huntite-type yttrium chromium borate, at a temperature of 300 K / ML-r²SCAN+U / k_L (no isotope scattering): 8.1 W/m-K
CuNiGaS3 [C2221], at 300 K / ML-r²SCAN / k_L (no isotope scattering): 8.6 W/m-K
Cd₂PbO₄ [P4₃22] / ML-r²SCAN / mean κ_lat at 300 K with no phonon–isotope scattering (r2SCAN phonon BTE): 5.7 W/m-K
Ba₆Ni₇F₂₆ [Immm], at a temperature of 300 K / ML-r²SCAN / k_L (no isotope scattering): 1.36 W/m-K
CsErHgSe₃ [P1] / ML-r²SCAN / mean κ_lat at 300 K with no phonon–isotope scattering (r2SCAN phonon BTE): 0.59 W/m-K
CuGeON [Pmc2₁], at a temperature of 300 K / ML-r²SCAN / k_L (no isotope scattering): 29.1 W/m-K
BeMnGa₄Se₈ [Pmn2₁] / ML-r²SCAN+rVV10 / mean κ_lat at 300 K with no phonon–isotope scattering (r2SCAN phonon BTE): 6.5 W/m-K
Sr₃La₄Y₃Au₃Se₁₂S₃ [Cmcm], temperature: 300 / ML-r²SCAN+rVV10 / mean κ_lat at 300 K with no phonon–isotope scattering (r2SCAN phonon BTE): 0.71 W/m-K
Lu₂Hg₃S₂Cl₈ [C2/m], at a temperature of 300 K / ML-r²SCAN+rVV10 / k_L (no isotope scattering): 0.80 W/m-K
NaZnSnSb [P6₁] / ML-r²SCAN / mean κ_lat at 300 K with no phonon–isotope scattering (r2SCAN phonon BTE): 0.95 W/m-K
YHWO4 [I4/mcm], at 300 K / ML-r²SCAN / k_L (no isotope scattering): 5.3 W/m-K
NaSnN [P63mc], at 300 K / ML-r²SCAN+rVV10 / k_L (no isotope scattering): 16.8 W/m-K
Li3AcP2 [P-3m1], at 300 K / ML-r²SCAN / k_L (no isotope scattering): 2.85 W/m-K
Sr₂ZrGeO₆ [Fm3̄m], at a temperature of 300 K / ML-r²SCAN / k_L (no isotope scattering): 6.8 W/m-K
AgMgAlP₂ [Cccm] / ML-r²SCAN / mean κ_lat at 300 K with no phonon–isotope scattering (r2SCAN phonon BTE): 1.34 W/m-K
LiCrGe₂O₆ [R3̄], at a temperature of 300 K / ML-r²SCAN+U / k_L (no isotope scattering): 11.6 W/m-K
Ag2IrF6 [P321], at 300 K / ML-r²SCAN / k_L (no isotope scattering): 0.62 W/m-K
Sc₂GeO₅ [Cmc2₁], at a temperature of 300 K / ML-r²SCAN / k_L (no isotope scattering): 10.7 W/m-K
RbInGaAgTe4 [Pnnm] / ML-r²SCAN / mean κ_lat at 300 K with no phonon–isotope scattering (r2SCAN phonon BTE): 0.53 W/m-K
LiNiAsTe₃ [P2₁2₁2₁] / ML-r²SCAN+rVV10 / mean κ_lat at 300 K with no phonon–isotope scattering (r2SCAN phonon BTE): 1.06 W/m-K
InIrO₃ [P2₁/c] / ML-r²SCAN / mean κ_lat at 300 K with no phonon–isotope scattering (r2SCAN phonon BTE): 7.6 W/m-K
NaCaAs [Pnma], at a temperature of 300 K / ML-r²SCAN / k_L (no isotope scattering): 2.89 W/m-K
Mn₄CrSn₃F₂₃ [P3̄1m], at a temperature of 300 K / ML-r²SCAN+U / k_L (no isotope scattering): 2.05 W/m-K
Na₇Mg₈Tl₇AgBF₄₈ [P1̄] / ML-r²SCAN / mean κ_lat at 300 K with no phonon–isotope scattering (r2SCAN phonon BTE): 1.05 W/m-K